| compound | space group | system | method | defect formation energy [eV] |
|---|---|---|---|---|
| Ag2 Ga1 Pt6 Y3 | P4/mmm | neutral vacancy on the silver sublattice, Ag-rich | ML-DFT-r2SCAN | 0.6 |